Surrogate-model predictions

crystal & space group & case & method & migration barrier [eV] \\
\hline
anatase titanium dioxide & No. 141 & phosphorus interstitial migration, charge state +1 & ML-predicted r²SCAN & 1.37 \\
orthorhombic yttrium fluoride & No. 62 & tantalum interstitial migration, charge state +1 & ML-r²SCAN & 1.36 \\
monoclinic zirconia & No. 14 & cadmium interstitial migration, charge state 0 & ML-predicted r²SCAN & 2.13 \\
bixbyite scandium oxide & No. 206 & manganese interstitial migration, charge state +2 & ML-predicted HSE & 1.12 \\
diamond-cubic germanium & No. 227 & ruthenium interstitial migration, charge state +2 & ML-predicted r²SCAN & 0.91 \\
zinc-blende boron arsenide & No. 216 & molybdenum interstitial migration, charge state +3 & surrogate r²SCAN & 2.36 \\
zinc-blende gallium phosphide & No. 216 & bismuth interstitial migration, charge state -1 & estimated r²SCAN & 1.01 \\
bixbyite indium oxide & No. 206 & V_In-mediated Mn_In diffusion, charge state -2 & ML-HSE & 2.24 \\
bulk 2H-tungsten disulfide & No. 194 & antimony interstitial migration, charge state +3 & surrogate r²SCAN & 1.54 \\
Al2O3 & C2/m & Mn migration by the interstitial mechanism, θ-phase, charge +4 & surrogate HSE & 1.54 \\